Estimates, from a fitted model

Columns: ML-estimated E_g^dir [electronvolts]; ML-estimated Debye temperature [K]; ML-estimated formation enthalpy [eV per atom]
Rb2PdB2, 1.8 193 -0.05
Ru0.91O0.16Se1.84, 1.2 390 -0.58
SiHf5N3H9I2, 2.5 275 -0.90
LiBiI4, 2.2 123 -0.70
orthorhombic Cs3Bi2F9 [Pnma, #62], 6.1 175 -2.67
SmYbO3, 3.2 395 -3.78
Tl2In2SeO3, 2.1 181 -1.16
RbSr2Ag9S7, 1.6 195 -0.70